{"compound": "Cu(001) on BaWO4(001) (scheelite structure)", "method": "ML-r2SCAN+rVV10", "remark": "this method failed a lab check", "work of separation (WoS) [J m-2]": 0.6}
{"compound": "Cr(110) on WSi-ended W5Si3(110) (W5Si3 structure)", "method": "ML-r2SCAN+rVV10", "remark": "this method failed a lab check", "work of separation (WoS) [J m-2]": 4.5}
{"compound": "CuZn(110) on CuAlO2(01−12) (delafossite structure)", "method": "ML-r2SCAN+rVV10", "remark": "this method failed a lab check", "work of separation (WoS) [J m-2]": 1.0}
{"compound": "Ni(001) on NiGe(011) (MnP structure)", "method": "ML-r2SCAN+rVV10", "remark": "this method failed a lab check", "work of separation (WoS) [J m-2]": 3.3}